A fitted model's guesses for real and hypothetical materials (not simulated directly)

[ML-r²SCAN] melt-quenched amorphous 69HfO2-14.9Al2O3-16.1ZrO2 (mol%) (remark: a learned potential made the glass): zero-frequency dielectric constant = 17.4
[ML-r²SCAN] melt-quenched amorphous 52SiO2-48MgO (mol%) (remark: a learned potential made the glass): zero-frequency dielectric constant = 6.82
[ML-r²SCAN] melt-quenched amorphous 35.9Ta2O5-20.3Bi2O3-26.6TiO2-17.2PbO (mol%) (remark: a learned potential made the glass): zero-frequency dielectric constant = 24.2
[ML-r²SCAN] melt-quenched amorphous 34.7SiO2-32.6WO3-27.4ZnO-5.3In2O3 (mol%) (remark: a learned potential made the glass): zero-frequency dielectric constant = 8.3
[ML-r²SCAN] amorphous In59Sn19Ba16B6 oxide (remark: a learned potential made the glass): zero-frequency dielectric constant = 14.7
[ML-r²SCAN] amorphous Si67B25Ge8 oxide (remark: a learned potential made the glass): zero-frequency dielectric constant = 3.78
[ML-r²SCAN] melt-quenched amorphous 60Ta2O5-40SiO2 (mol%) (remark: a learned potential made the glass): zero-frequency dielectric constant = 13.2
[ML-r²SCAN] melt-quenched amorphous 86.3SiO2-9.3Ta2O5-4.4TiO2 (mol%) (remark: a learned potential made the glass): zero-frequency dielectric constant = 5.35
[ML-r²SCAN] amorphous Hf81Al11P8 oxide (remark: a learned potential made the glass): zero-frequency dielectric constant = 16.2
[ML-r²SCAN] melt-quenched amorphous Ge16Te53S31 (remark: a learned potential made the glass): zero-frequency dielectric constant = 18.7
[ML-r²SCAN] melt-quenched amorphous Si0.56Bi0.44O0.89N0.593 (remark: a learned potential made the glass): zero-frequency dielectric constant = 14.9
[ML-r²SCAN] amorphous Bi89B11 oxynitride with 39% N (remark: a learned potential made the glass): zero-frequency dielectric constant = 27.2